Machine-learning estimates, not calculations

{"compound": "B27-TiB (001) on a hexagonal AuSn (10-11) substrate", "method": "estimated r2SCAN+rVV10", "work of separation [J/m²]": 3.08}
{"compound": "L12 NbIr3 (110) on a fcc Al (110) substrate", "method": "estimated r2SCAN+rVV10", "work of separation [J/m²]": 6.33}